Calculated results with some random noise added

Crystal, Case, Theory, Remark, 0/-2 level relative to the VBM [eV]
monoclinic HfO2, nearest-neighbour pair of Sr substituting for Hf and one Ti atom in place of a host Hf atom, approximate HSE06, the host may rearrange around Sr_Hf–Ti_Hf(0), 1.54